Machine-learning estimates, not calculations

| Formula | Symmetry | Case | Theory | Remark | Result |
|---|---|---|---|---|---|
| α-Al2O3 | R-3c | first-neighbour pair formed by interstitial C and the As-on-O substitution | estimated HSE06 | shallow levels aren't counted | location of ε(+3/+1) above the valence band edge 2.83 eV |
| SiC | P63mc | +2 state of the Mo interstitial, 4H | estimated r2SCAN | - | kinetic barrier to long-range diffusion 3.03 eV |
| wurtzite GaN | - | one Sb atom in place of a host Ga atom next to one Hf atom in place of a host Ga atom | surrogate HSE06 | shallow levels aren't counted | energy of the +3/+2 transition above the valence band top 2.83 eV |
| c-Si | - | complex of an extra, interstitial C atom and an extra, interstitial Cu atom | surrogate HSE06 | - | association energy for C_i(-1) + Cu_i(+1) → C_i–Cu_i(0) 1.38 eV |